Calculated results with some random noise added

Compound; Space group; System; Functional; Pair binding energy (> 0 is attractive) for (Y_Hf–v_O)³⁻ formed from Y_Hf¹⁻ + v_O²⁻ [eV]
HfO2; Pca21; Y on Hf's site next to a vacancy of O; approximate HSE06; 0.59